Neural-network predictions for known or invented materials (not calculations)

Calculations on Sc6V4Ga5 in R-3m with ML-r2SCAN yield a plasma frequency ω_p of 1.43 eV.